Surrogate-model predictions

surrogate r2SCAN+rVV10 run on rhombohedral MoB2(01-12) on top of orthorhombic Rb2PtS2(011) (remark: this method failed a lab check: work of separation) finished: W_sep = 1.01 J m⁻²